Formula & Symmetry & Method & Bulk resistivity at room temperature [μΩ cm] \\
\hline
TiTa$_4$B$_{10}$ (titanium tantalum boride) & P6/mmm & ML-DFT-r2SCAN & 11 \\
Nd$_6$SnS$_8$ (neodymium tin sulfide) & Fm$\bar{3}$m & ML-DFT-r2SCAN & 52 \\
Sc$_3$Cu$_4$Ni$_8$Pd$_2$Au & Pmm2 & ML-DFT-r2SCAN & 14 \\
Ho$_2$Pd$_2$Sn intermetallic & P4/mbm & ML-DFT-r2SCAN & 29 \\
SrCu$_5$ intermetallic & P6/mmm & ML-DFT-r2SCAN & 9 \\
CoNi$_6$GeAs$_{16}$ & R$\bar{3}$ & ML-DFT-PBEsol & 39 \\
CePtZn intermetallic & P$\bar{6}$2m & ML-DFT-r2SCAN & 66 \\
MgNi$_2$Al intermetallic & P4/mmm & ML-DFT-r2SCAN & 6 \\
Ba$_3$Ir$_4$Sn$_4$ intermetallic & I$\bar{4}$3m & ML-DFT-r2SCAN & 111 \\
Ca$_{13}$Al$_2$Zn$_5$Ga$_6$ intermetallic & P6$_3$ & ML-DFT-PBEsol & 117 \\
MgTc intermetallic & Pm$\bar{3}$m & ML-DFT-r2SCAN & 17 \\
WNiPt$_{14}$ intermetallic & P4/mmm & ML-PBEsol with spin–orbit coupling & 31 \\
BaZnGe & P63/mmc & ML-DFT-r2SCAN & 80 \\
Sr$_5$InGa$_4$ intermetallic & P4/mmm & ML-PBEsol with spin–orbit coupling & 32 \\
V2Mo2C3 & R-3m & ML-DFT-r2SCAN & 29 \\
PdBe4Sn & F-43m & ML-DFT-r2SCAN & 23 \\
Zr$_{12}$SiGe$_2$C$_6$ & Cmcm & ML-DFT-r2SCAN & 58 \\
Mn$_3$NiP (manganese nickel phosphide) & Pm$\bar{3}$m & ML-DFT-PBEsol & 102 \\
Sr$_2$YCo$_6$Cu$_3$ intermetallic & P$\bar{4}$2m & ML-DFT-PBEsol & 23 \\
ScMnC$_2$ (scandium manganese carbide) & Amm2 & ML-DFT-r2SCAN & 62 \\
BaZnSi$_3$ (barium zinc silicide) & Pnma & ML-DFT-PBEsol & 43 \\
Hf$_2$NiPt intermetallic & P2$_1$/m & ML-PBEsol with spin–orbit coupling & 34 \\
Hf$_4$BN$_3$ & I4/mmm & ML-DFT-r2SCAN & 18 \\
Mg7Nb2AgB2 & Pm & ML-DFT-r2SCAN & 22 \\